{"compound": "K₇RbNb₈O₁₆F₁₆", "space_group": "P1", "method": "ML-r²SCANh", "ε(0)": 21.1}
{"compound": "AcGaZrO₅", "space_group": "C2/c", "method": "ML-hybrid DFT (HSE06)", "ε(0)": 23.1}
{"compound": "Sr₄GeTi₃Si₄O₂₀", "space_group": "P1̄", "method": "ML-PBE0", "ε(0)": 19.8}
{"compound": "Cs₃Cd₂VS₆", "space_group": "C2/c", "method": "ML-r²SCANh", "ε(0)": 9.1}
{"compound": "Mn₂Si₃Ge₃Pb₇O₂₁", "space_group": "Pnma", "method": "ML-r²SCAN, with HSE06's ε∞", "ε(0)": 19.4}
{"compound": "Rb₂Pd₃S₄", "space_group": "Fddd", "method": "ML-DFT (r2SCAN)", "ε(0)": 10.0}
{"compound": "RbTbO₂", "space_group": "R3̄m", "method": "ML-DFT (r2SCAN)", "ε(0)": 14.9}
{"compound": "BeTa₂O₆", "space_group": "P321", "method": "ML-DFT (r2SCAN)", "ε(0)": 40.4}
{"compound": "Ni(BF₄)F", "space_group": "P4/n", "method": "ML-r²SCAN+U and HSE06", "ε(0)": 4.35}
{"compound": "calcium manganese pyrophosphate (CaMnP₂O₇)", "space_group": "P2₁/c", "method": "ML-r²SCAN+U and PBEsol+U", "ε(0)": 8.5}
{"compound": "Hf₃SnO₈", "space_group": "P1̄", "method": "ML-r²SCAN+U and HSE06", "ε(0)": 17.7}
{"compound": "TlBaYSi3O9", "space_group": "P-1", "method": "ML-r²SCAN, with HSE06's ε∞", "ε(0)": 11.4}
{"compound": "Bi₂TiTeO₈", "space_group": "P1̄", "method": "ML-DFT (r2SCAN)", "ε(0)": 43.1}
{"compound": "Zn₂BiSb₃Te₈", "space_group": "P2₁", "method": "ML-HSEsol", "ε(0)": 41.8}
{"compound": "TlPb2BiAsF5", "space_group": "R3m", "method": "ML-DFT (r2SCAN)", "ε(0)": 37.7}
{"compound": "iseite (Mn₂Mo₃O₈)", "method": "ML-r²SCAN, with HSE06's ε∞", "ε(0)": 13.3}
{"compound": "KAuAsS₃", "space_group": "C2/m", "method": "ML-HSEsol", "ε(0)": 8.7}
{"compound": "K2CuPt2O6", "space_group": "C2/m", "method": "ML-r²SCAN+U and HSE06", "ε(0)": 7.8}
{"compound": "layered cesium antimony iodide", "method": "ML-r²SCAN and r²SCAN+rVV10", "ε(0)": 12.6}
{"compound": "KRb3Sb4Mo4O24", "space_group": "I41/amd", "method": "ML-r²SCANh", "ε(0)": 9.7}
{"compound": "Ba₃La₂Sb₂Au₂O₁₂", "space_group": "Cmcm", "method": "ML-DFT (r2SCAN)", "ε(0)": 19.5}
{"compound": "Sr₂NiV₁₁O₂₂", "space_group": "Pm", "method": "ML-r²SCAN+U and HSE06", "ε(0)": 26.6}
{"compound": "mercury sulfide (HgS)", "space_group": "Pa3̄", "method": "ML-hybrid DFT (HSE06)", "ε(0)": 21.4}
{"compound": "ethanol (C₂H₆O)", "space_group": "Pc", "method": "ML-r²SCAN, with HSE06's ε∞", "ε(0)": 3.62}